These calculated values have been blurred a little, so none is exact.

In the case of C substituting for N at the AlN/GaN(0001) heterointerface (impurity sheet density 2.85×10¹⁴ cm⁻²), the partitioning energy (bulk AlN minus bulk GaN) from approximate HSE is 0.89 eV.
Evaluating the impurity energy in bulk Si0.5Ge0.5 relative to bulk germanium for the Si0.5Ge0.5/Ge(001) heterojunction with an interfacial Ge or Si atom replaced by Te (impurity sheet density 1.55×10¹⁴ cm⁻²) (remark: the alloy is an ordered stand-in) with approximate HSE gives about -0.26 eV.
For reference, the approximate HSE partitioning energy (bulk Al0.5Ga0.5As minus bulk GaAs) for O in place of As at the interface of Al0.5Ga0.5As on GaAs(001) (1.56×10¹⁴ per cm²) is -1.07 eV.
Here the impurity energy in bulk Si0.5Ge0.5 relative to bulk germanium for P in place of Ge or Si at the interface of Si0.5Ge0.5 on Ge(001) (1.55×10¹⁴ per cm²) (remark: the alloy is an ordered stand-in) is given by approximate r²SCAN as -0.1 eV.
The approximate r²SCAN value of the partitioning energy (bulk In0.5Al0.5P minus bulk In0.5Ga0.5P) for an interfacial Mg impurity occupying the Al, Ga or In site in the In0.5Al0.5P-on-In0.5Ga0.5P(001) heterostructure (impurity sheet density 1.55×10¹⁴ cm⁻²) is 0.2 eV.
When interstitial F at the In0.5Ga0.5As/InP(001) interface (impurity sheet density 1.43×10¹⁴ cm⁻²) is treated with approximate r²SCAN, the partitioning energy (bulk In0.5Ga0.5As minus bulk InP) is 0.06 eV.
Next is Zn in place of Al or Ga at the interface of Al0.25Ga0.75N on GaN(0001) (2.85×10¹⁴ per cm²), where approximate HSE puts the partitioning energy (bulk Al0.25Ga0.75N minus bulk GaN) at about -0.1 eV.
For substitutional Mn on the Ga or In site at the In0.25Ga0.75As/GaAs(001) heterointerface (impurity sheet density 1.56×10¹⁴ cm⁻²), we find the approximate r²SCAN partitioning energy (bulk In0.25Ga0.75As minus bulk GaAs) to be about -0.24 eV.
The approximate HSE result for the partitioning energy (bulk In0.5Ga0.5P minus bulk GaAs) of substitutional Te on the As or P site at the In0.5Ga0.5P/GaAs(001) heterointerface (impurity sheet density 1.56×10¹⁴ cm⁻²) is about 0.18 eV.
Approximate HSE predicts the impurity energy in bulk Si0.5Ge0.5 relative to bulk silicon for Sb in place of Ge or Si at the interface of Si0.5Ge0.5 on Si(001) (1.69×10¹⁴ per cm²) (remark: the alloy is an ordered stand-in) to be 0.10 eV.
The entry for an interfacial C_Ge or C_Si defect in the Si0.5Ge0.5/Si(001) heterostructure (impurity sheet density 1.69×10¹⁴ cm⁻²) (remark: the alloy is an ordered stand-in) records the approximate HSE impurity energy in bulk Si0.5Ge0.5 relative to bulk silicon as about 0.03 eV.
The approximate HSE result for the transfer energy from bulk Si to bulk Ge of interstitial sodium at the interface of germanium grown on (110)-oriented silicon (impurity sheet density 1.59×10¹⁴ cm⁻²) is -0.31 eV.
We consider C in place of As at the interface of AlAs on GaAs(001) (1.56×10¹⁴ per cm²), for which the approximate r²SCAN partitioning energy (bulk AlAs minus bulk GaAs) is -0.18 eV.
For substitutional Mg on the Ga or In site at the In0.5Ga0.5As/InP(001) heterointerface (impurity sheet density 1.43×10¹⁴ cm⁻²), the approximate r²SCAN partitioning energy (bulk In0.5Ga0.5As minus bulk InP) is -0.09 eV.
Approximate r²SCAN puts the transfer energy from bulk Si to bulk Ge for a substitutional Te impurity (Ge or Si site) at the Ge-on-Si(001) interface (impurity sheet density 1.69×10¹⁴ cm⁻²) at 0.16 eV.
The approximate HSE prediction for the impurity energy in bulk Si0.5Ge0.5 relative to bulk silicon of O_i at the Si0.5Ge0.5/Si(110) heterointerface (impurity sheet density 1.19×10¹⁴ cm⁻²) (remark: the alloy is an ordered stand-in) is about -0.13 eV.
At the approximate HSE level, the partitioning energy (bulk AlAs minus bulk GaAs) for substitutional Fe on the Al or Ga site at the AlAs/GaAs(001) heterointerface (impurity sheet density 1.56×10¹⁴ cm⁻²) is 0.0 eV.
[approximate HSE] The partitioning energy (bulk Al0.25Ga0.75N minus bulk GaN) for P substituting for N at the Al0.25Ga0.75N/GaN(0001) heterointerface (impurity sheet density 2.85×10¹⁴ cm⁻²) is about 0.28 eV.
